Surrogate-model predictions

| Crystal | Space group | System | Functional | Binding energy (Fermi level at the conduction band's bottom) [eV] |
|---|---|---|---|---|
| monoclinic HfO2 | P21/c | N-on-O substitution and one Sc atom in place of a host Hf atom on neighbouring sites | ML-HSE06 | -0.4 |